These calculated values have been blurred a little, so none is exact.

System: W vacancy in 2H-WS2 (P63/mmc); functional: approximate DFT-r2SCAN; (1−/2−) charge transition level above the VBM: about 0.94 eV.
In approximate DFT-HSE06, the association energy (energy cost of separating the pair) for (Sb_Si-Sb_Si)^{0} formed from Sb_Si^{1+} + Sb_Si^{1+} + 2 e⁻ associated with a Sb substitutional next to a Sb substitutional in silicon (Si) is about 0.25 eV.
Approximate DFT-r2SCAN | vanadium migration by the interstitial mechanism in LaAlO3 (R-3c, rhombohedral, charge +2, unpaired electrons: 3) | [1 2 -1] migration barrier | 0.93 eV
For the Si/amorphous Mo0.33Si0.67 interface (sample 2) with Sn in place of Si at site 1 of layer 1 (neighboring atoms: 1 Mo and 4 Si), approximate HSE06+SOC gives the electron Schottky barrier shift Δφ_Bn as -0.1 eV.
Q: What is the approximate HSE06+SOC valence-band edge of Cd0.875Mg0.125Se0.25Te0.75 above that of InSb for the Cd0.875Mg0.125Se0.25Te0.75/InSb heterojunction, (110) orientation, at the in-plane lattice constant of InSb? A: about -1.0 eV.
Property: association energy (energy cost of separating the pair) for neutral defects; system: a Sb substitutional next to a C substitutional in silicon (Si); approximate DFT-HSE06 value: -0.39 eV.
The entry for Ca on Ga's site next to Li on Ga's site in wurtzite GaN (P63mc) (remark: the host may rearrange around Ca_Ga–Li_Ga(0)) records the approximate DFT-HSE06 metastable (0/1−) charge transition level below the CBM as 1.71 eV.
According to approximate r²SCAN with hybrid band edges, the conduction band discontinuity (barrier for electrons) for amorphous B1O1.29N0.14 on 4H-SiC (remark: a learned potential made the glass; this method failed a lab check: barrier for electrons) equals about 3.37 eV.
Approximate DFT-r2SCAN [0 0 1] migration barrier for Be migration by the interstitial mechanism in ZrSiO4 (I41/amd, zircon-type, charge +2): about 0.5 eV.
If you need the work of separation for Ia-3 Dy2O3(110) on R3m CsGeI3(11-20), approximate r²SCAN+rVV10 gives 0.36 J/m².
Approximate DFT-r2SCAN interfacial segregation energy relative to bulk Al0.25Ga0.75N for P in place of N at the interface of Al0.25Ga0.75N on GaN(0001) (0.71×10¹⁴ per cm²): about -0.33 eV.
Property: maximum E_saddle among steps that move the dopant; system: P migration by the vacancy mechanism in ZnTe (F-43m, zinc-blende, on Te's site, paired with a vacancy of Te, charge +1); approximate DFT-HSE06 value: 2.06 eV.
The approximate DFT-HSE06 result for the association energy (energy cost of separating the pair) for neutral defects of a zinc divacancy in IGZO (InGaZnO4) (#10, an ordered alloy) (remark: v_Zn–v_Zn(0) can rearrange into a lower defect; v_Zn–v_Zn can rearrange into a lower defect; the host may rearrange around v_Zn(0)) is about 2.09 eV.
We consider a P substitutional next to an Al substitutional in diamond (carbon), for which the approximate DFT-HSE06 association energy (energy cost of separating the pair) for neutral defects is about 3.02 eV.
